Machine-learning estimates for possibly hypothetical materials

| Formula | Space group | System | Method | Remark | Result |
|---|---|---|---|---|---|
| BaO(001)/Co(0001) interface | - | - | ML-r2SCAN+rVV10 with HSE06 band edges | - | electron injection barrier 1.30 eV |
| amorphous In52Ni24Hf24 oxide | - | - | ML-r2SCAN+rVV10 | a learned potential made the glass | ΔE_f -2.31 eV/atom |
| RaLa2ZnS5 | I4/mcm | - | ML-HSE06 | - | high-frequency dielectric constant 5.98 |
| ScAgIn | Pmma | (001) surface | an ML model of the study of adsorption in HSE06+D4 (starting from r2SCAN's structures) | - | adsorption energy E_ads of CO calculated using HSE06 with the D4 dispersion correction -1.56 eV |
| crystalline MoZrN2 on amorphous HfSiO4 | - | - | ML-r²SCAN | a learned potential made the glass; this method failed a lab check | Φ_m,eff 3.83 eV |
| Ba3SiO5 | I4/mcm | C on O's site | ML-r2SCAN with HSE06 band edges | further charges may be stable | donor level (1+/0) above E_v 1.38 eV |
| triclinic K₂ZnN₄H₈(11̄0) slab | P1̄ | - | ML-r2SCAN+rVV10 | - | surface formation energy 0.20 J/m² |
| Cu₃TaSe₄(110) [P4̄3m] grown on Co(0001) [P6₃/mmc], fit 2 | - | - | ML-r2SCAN+rVV10 | this method failed a lab check | work of separation W_sep 1.66 J/m² |